{"formula": "largely disordered HfNb gate on a-Al2O3, with 2 O/nm² at the interface", "xc": "ML-r²SCAN", "remark": "a learned potential made the glass", "unrelaxed work of separation [J m-2]": 3.41}
{"formula": "melt-quenched amorphous Mg-doped SiO2 (2 cation % Mg)", "xc": "ML-r²SCAN", "remark": "a learned potential made the glass", "formation energy E_f [eV atom⁻¹]": -2.92}
{"formula": "Y3GaO", "sg": "C2/m", "xc": "ML-r2SCAN+rVV10", "estimated VBM–CBM gap [eV]": 0.00}
{"formula": "triclinic ReSi18N30H11", "sg": "P1", "case": "Va(N), at the defect's most favorable μ limit", "xc": "ML-r2SCAN with HSE06 band edges", "remark": "further charges may be stable", "formation energy for E_F in the middle of the band gap [eV]": 2.38}